# Output of a DFT surrogate for known or invented materials

Task: estimate the ML-r²SCAN+rVV10 result for Fm-3m CdF2(110) on I-42d CuAlS2(110), fit 2 (remark: this method failed a lab check).
Answer: ideal work of separation (W_sep) 1.49 J/m^2

Task: estimate the ML-r²SCAN+rVV10 result for a film of WC-type ZrTe(10-11) on cubic HfB12(110) (remark: this method failed a lab check).
Answer: ideal work of separation (W_sep) 3.39 J/m^2

Task: estimate the ML-r²SCAN+rVV10 result for C2/m AlNbO4(20-1) on P3121 BeF2(10-10) (remark: this method failed a lab check).
Answer: ideal work of separation (W_sep) 0.98 J/m^2

Task: estimate the ML-r²SCAN+rVV10 result for a film of cubic CsCl(110) on orthorhombic GeSe(001) (remark: this method failed a lab check).
Answer: ideal work of separation (W_sep) 0.26 J/m^2

Q: What does ML-r²SCAN+rVV10 give for a film of rhombohedral RbHoSe2(0001) on α-Tl(0001) (remark: this method failed a lab check)?
A: The ideal work of separation (W_sep) is 0.24 J/m^2.

Task: estimate the ML-r²SCAN+rVV10 result for Fm-3m ScS(100) on Fm-3m CaO(100) (remark: this method failed a lab check).
Answer: ideal work of separation (W_sep) 0.56 J/m^2

Q: What does ML-r²SCAN+rVV10 give for a film of cubic CoSi(100) on monoclinic TaSe3(10-1) (remark: this method failed a lab check)?
A: The ideal work of separation (W_sep) is 0.88 J/m^2.

Q: What does ML-r²SCAN+rVV10 give for a film of orthorhombic OsAs2(010) on cubic BaS(100), fit 2 (remark: this method failed a lab check)?
A: The ideal work of separation (W_sep) is 0.50 J/m^2.

Q: What does ML-r²SCAN+rVV10 give for a film of B1 NaI(100) on NaCl-type KH(100), fit 2 (remark: this method failed a lab check)?
A: The ideal work of separation (W_sep) is 0.21 J/m^2.

Task: estimate the ML-r²SCAN+rVV10 result for P42/mnm MgSb2O6(100) on P6/mmm LaCu2(10-10), fit 4 (remark: this method failed a lab check).
Answer: ideal work of separation (W_sep) 3.75 J/m^2

Task: estimate the ML-r²SCAN+rVV10 result for a film of hexagonal La10Si8O3(10-10) on rhombohedral RbDyS2(10-14) (remark: this method failed a lab check).
Answer: ideal work of separation (W_sep) 0.84 J/m^2

Task: estimate the ML-r²SCAN+rVV10 result for a film of tetragonal AgInSe2(110) on α-Li2O(111) (remark: this method failed a lab check).
Answer: ideal work of separation (W_sep) 0.37 J/m^2